Neural-network predictions (not simulated directly)

| Formula | Symmetry | Functional | Remark | Result |
|---|---|---|---|---|
| amorphous Sn50Ga31Zn19 oxide | - | ML-r²SCAN+rVV10 | a learned potential made the glass | E-modulus 124 GPa |
| glassy Si27Y9.1Mg5.4O29.2N29.2 | - | ML-r²SCAN with HSE06's shift | a learned potential made the glass; this method failed a lab check | estimated optical band gap (Tauc) 4.66 eV |
| glassy La20.2Al11.8Ba10.1O58 | - | ML-r2SCAN | a learned potential made the glass | ε(0) 18.5 |
| cubic Zr2FGa | Fm-3m, No. 225 | ML-r2SCAN | without LO-TO splitting | maximum zone-center phonon frequency (no LO-TO splitting) 313 1/cm |